Q: What does ML-r2SCAN with HSE06's shift give for amorphous Si73B18Ta9 oxide (remark: a learned potential made the glass; this method failed a lab check)?
A: The predicted Tauc-plot optical bandgap is 6.00 eV.

Task: estimate the ML-r²SCAN result for SiO2/HfO2 (amorphous, oxide dipole layer with In/Lu = 50/50) (remark: a learned potential made the glass; this method failed a lab check; the HfO2 is largely crystalline).
Answer: ΔVT -0.171 V

Q: What does ML-r2SCAN+rVV10 with HSE06 band edges give for Fm-3m LiI(110) grown on R-3m Bi2Te3(0001)?
A: The Ev(LiI) - Ev(Bi2Te3) is -0.87 eV.

Q: What does ML-r²SCAN give for the N–Ag antisite pair in AgCr7N16 (Amm2) (charge: 0)?
A: The close anti-site pair energy is 3.18 eV.